Machine-learning estimates, not calculations

IGZO (P2/m, #10), (Ca(Ga)–Fe(i)) defect complex, chemically ordered alloy; ML-estimated HSE; pairing energy (> 0 is attractive) for (Ca(Ga)-Fe(i))[+] formed from Ca(Ga)[-] + Fe(i)[2+] 1.07 eV
rutile TiO2 (P42/mnm), C on O's site next to S on O's site; surrogate HSE; pairing energy (> 0 is attractive) for (C(O)-S(O))[4+] formed from C(O)[4+] + S(O)[0] 0.59 eV